Al₂V₂O₇ in R3m / ML-r2SCAN+U / hole effective mass 5.2 mₑ
R-3c LaAlO3(01-12) on Pnma LaFeO3(001), fit 2 / ML-r2SCAN+rVV10 with HSE06 band edges / valence band offset of LaAlO₃ with respect to LaFeO₃ -0.02 eV
Sc₃ZrN₄ (001) in Cmmm / an ML model of the study of adsorption in HSE06 (starting from r2SCAN's structures) / energy of adsorption of OH from the Heyd–Scuseria–Ernzerhof (HSE06) functional -0.86 eV
SrCaSc2O5 in P21 / ML-r2SCAN meta-GGA / shear modulus 69 GPa
La6Ni3O2N2Se6F2 in P-1, (112) surface / ML-r2SCAN+rVV10 / E_vac − E_VBM 4.52 eV
ordered Mg₀.₈Cd₀.₂S in I4̄m2, O at the Mg position / ML-r2SCAN with HSE06 band edges (remark: further charges may be stable) / (+/0) donor level above the valence band 0.96 eV
MgGaPTe in R3m, P-on-Te antisite / ML-DD-RSH-CAM (remark: further charges may be stable) / (+/0) donor level above the valence band 0.08 eV
Sn(100)–C-terminated Ti₃AlC(001) interface / ML-r2SCAN+rVV10 (remark: this method failed a lab check) / W_sep 1.85 J/m²
Tm₈ZrTi₃O₂₀ in I4₁/amd / ML-r2SCAN meta-GGA / hole effective mass 2.76 mₑ
LiZrS₂ (112̄0) in R3̄m / ML-r2SCAN meta-GGA / WF 3.56 eV
AgWAuO₄ in P2₁ / ML-r2SCAN meta-GGA / static dielectric constant 9.5
La3CuGeGa7 in P63, (10-10) surface / ML-RPBE / E_ad of Cl using RPBE -1.90 eV
PdGa/SiGe(100) metal-semiconductor junction / ML-r2SCAN meta-GGA / interface energy 0.87 J/m²
Ta₇Nb₇B₂O₃₈ in P4/mmm, at 300 K / ML-r2SCAN meta-GGA / lattice contribution to thermal conductivity in the isotopically pure limit 6.3 W/m-K
P6₃/mmc BaAgSb(0001)/Imma SiB₃(010) interface / ML-r2SCAN+rVV10 with HSE06 band edges / valence band offset of BaAgSb with respect to SiB₃ 1.70 eV
PuCl₃ in P6₃/m / ML-HSE06 hybrid DFT / predicted band gap 3.34 eV